These notes report only estimates from a machine-learned model of what the named methods would give, not calculations or measurements. Some random noise has been added.

The estimated HSE prediction for the E_bind (energy cost of separating the pair) for neutral defects of the Au-Ta pair (Auᵢ–Ta_Zn) in wurtzite ZnO (#186) is 1.5 eV.
[estimated HSE] The total cluster binding energy for the MgSeV complex in Ge (remark: all defects neutral) is 3.98 eV.
For a system consisting of the TaGe2 (CrSi2 type)/Ge(111) interface with substitutional Mg (remark: an idealized interface), the estimated r²SCAN interface segregation energy (referenced to the dopant inside the semiconductor, negative if the best interface site attracts it) is -1.90 eV.
The entry for the hydrogen–hafnium complex (H_Si–Hf_i) in diamond cubic silicon (Fd-3m) records the estimated HSE Eb (positive if bound) for neutral pair from neutral constituents as 3.2 eV.
The estimated HSE binding energy (positive if they attract) (between neutral defects) for Mn on Zn's site next to interstitial Li in zinc-blende ZnS (F-43m) is about 0.73 eV.
When Sc at the Si position paired with As at the O position (Sc_{Si}–As_{O}) in sinoite (Si2N2O) is treated with estimated HSE, the binding energy (positive if they attract) (between neutral defects) is 0.8 eV.
Within estimated HSE, the E_bind for neutral pair from neutral constituents (isolated defects minus complex) for a pair made of a barium-on-silicon substitution and an interstitial palladium atom (Ba_Si–Pd_i) in zinc-blende Si0.5Ge0.5 (an ordered alloy) comes to about 2.1 eV.
Note on a film of Au(111) on SrF2(111) with P impurities at 1.2e15 cm⁻² at the interface (remark: this method failed a lab check: a work of adhesion's change between two substrates): relaxed interfacial work of separation with estimated r2SCAN+rVV10 is 0.31 J/m².
Q: What is the estimated HSE total binding energy for a vacancy whose nearest neighbours include two Mg and one Zn in diamond cubic silicon (remark: all defects neutral)? A: 5.7 eV.
In the estimated r²SCAN description of the Rh(111)/LiGaO2(010) stack with Cl impurities at 8.7e14 cm⁻² between the layers (remark: not checked against measurements), the work of separation is 0.1 J/m².
Turning to a F–Sr defect pair (F_i–Sr_B) in cubic boron arsenide (F-43m), the estimated HSE complex binding energy for neutral defects (positive means attraction) amounts to 2.4 eV.
For the NiAl(110)/LaAlO3(10-10) boundary decorated with 6.4 atoms of O per square nanometre (remark: not checked against measurements), the estimated r²SCAN relaxed film-substrate work of separation is 1.21 J/m².
For the relaxed work of separation (cost per unit area of detaching the film, with the impurity on the more favourable face) of Ru(0001) bonded to RuO2(101) with Si at an areal density of 9.3 nm^-2 in between (remark: this method has passed no lab check, and failed one on pairs that react), estimated r2SCAN+rVV10 yields about 3.48 J/m².
This section concerns a Hf_Ge-Cd_Si pair in zinc-blende SiGe (compositionally ordered alloy), whose complex binding energy (neutral pair from neutral constituents, energy released on pairing) in estimated HSE is about 0.51 eV.
In the estimated HSE description of a beryllium–niobium defect pair (Be_{Ge}–Nb_{Ge}) in Ge (germanium), the binding energy (positive if they attract) (between neutral defects) is about 0.9 eV.
Next is the CuAu(101)/Si-terminated La2SiO5(010) interface after the addition of a sheet density of 1.3e15 F atoms per cm² (remark: this method failed a lab check: a work of adhesion's change between two substrates), where estimated r2SCAN+rVV10 puts the interfacial work of separation (both surfaces relaxed, impurity retained by the one that binds it more strongly) at 1.4 J/m².
The estimated HSE functional places the binding energy (positive if they attract) (between neutral defects) for the vanadium interstitial next to an O vacancy in α-quartz GeO2 at 2.5 eV.
Estimated HSE predicts the E_bind (neutral defects, positive if bound) for interstitial C next to interstitial S in zinc-blende GaSb (F-43m) to be 1.7 eV.
